# Estimates from a network trained on simulations for real and hypothetical materials

* Ba₂PoO₅ [Pa3̄, #205]: ML-r²SCAN modulus of elasticity 81 GPa
* AcBr₃ [P6₃/m, #176]: ML-r2SCAN+rVV10 shifted to the HSE06 gap refractive index at 589 nm for light polarized along c 2.00